A fitted model's guesses for real and hypothetical materials

## Cu3Au (111)–orthorhombic perovskite-type CaTiO3 (001) interface
ML-r²SCAN+rVV10 with HSE06 band edges results
n-type barrier height: 0.4 eV

## Co3Ga4(AsSe4)6 (space group P-1)
ML-r²SCAN+U results
remark: without LO-TO splitting
ω_max(Γ): 307 cm⁻¹

## Li4SrBi2 (space group #166)
ML-r2SCAN meta-GGA results
r2SCAN-calculated ε_inf: 9

## CuAlSi2P4 (space group #121)
ML-r2SCAN meta-GGA results
r2SCAN-calculated ε_inf: 10